These calculated values have been blurred a little, so none is exact.

The predicted binding energy (positive if they attract) (Si_Ga(+1) + v_N(+3) → Si_Ga–v_N(+4)) for the vacancy-Si pair (V_N–Si_Ga) in gallium nitride (remark: Si_Ga–v_N(+4) may not be converged), using approximate r2SCAN meta-GGA, is -1.9 eV.
At the approximate r2SCAN with hybrid band edges level, the hole barrier for a Si channel with an a-Mg0.7Hf0.3O1.3 dielectric (remark: a learned potential made the glass; this method failed its lab check) is 3.0 eV.
According to approximate HSE06 hybrid DFT, the binding energy (positive if they attract) (between neutral defects) for the Si-C pair (Si_B–C_B) in h-boron nitride (#194) equals 0.9 eV.
For an interfacial Te_Ge or Te_Si defect in the Ge/Si(001) heterostructure (0.84 × 10¹⁴ atoms per square centimeter), approximate r2SCAN meta-GGA gives the segregation energy (from the interior of Ge) as -0.2 eV.
In the case of sample 18 of the Si/amorphous Ti0.50Si0.50 junction with S in place of Si at site 2 of the film (neighbour shell of 4 Si), the segregation energy from the bulk from approximate r2SCAN (VASP, relaxed) is about -1.04 eV.
Applied to the Σ11(113) rhodium grain boundary co-doped with interstitial boron (site 1) and interstitial hydrogen (site 2), approximate LDA (Quantum ESPRESSO, on a learned potential's structure) gives the segregation energy per defect as about -0.8 eV.
The energy relative to the main interface site (in place of Si, in the third atomic layer of Si) obtained with approximate r2SCAN meta-GGA for an interfacial Te_Ge or Te_Si defect in the Ge/Si(001) heterostructure (1.69 × 10¹⁴ atoms per square centimeter) is about 0.0 eV.
For Cu_i at the Si0.75Ge0.25/Si(110) heterointerface (1.19 × 10¹⁴ atoms per square centimeter) (remark: the alloy is an ordered stand-in), the segregation energy (from the interior of Si0.75Ge0.25) expected from approximate r2SCAN meta-GGA is about -0.07 eV.
Estimated binding energy (positive if they attract) (between neutral defects) for Mg on Ga's site next to interstitial H in zinc-blende GaP (F-43m) (approximate HSE06 hybrid DFT): 2.20 eV.
